# Surrogate-model predictions for known or invented materials

crystal; space group; method; resistivity–mean free path product along the best axis [×10⁻¹⁶ Ω m²]
AuGeTe; Pca21; ML-DFT-r2SCAN; 16.1
Sr2InBiC; P4/mmm; ML-r²SCAN+rVV10; 20.9
Rh2SrBaGe2; P4mm; ML-r²SCAN+rVV10; 23.4
PaNp2Se6; Immm; ML-DFT-r2SCAN; 58.7
Al7Zn2Sc3; I4mm; ML-DFT-r2SCAN; 16.0
NbZn3Si2Ni4; C2/m; ML-DFT-r2SCAN; 12.0
Ag3CrY2; R-3m; ML-DFT-r2SCAN; 15.8
Cu3PtAg2; Pmma; ML-DFT-r2SCAN; 10.2
Ta5Si3; P2/m; ML-DFT-r2SCAN; 19.6
Nb2Ta; P4/nmm; ML-DFT-r2SCAN; 4.61
Ba3In3Rh; R3m; ML-DFT-r2SCAN; 23.4
Nb4Ti4Th6Sb6As; I4mm; ML-DFT-r2SCAN; 18.2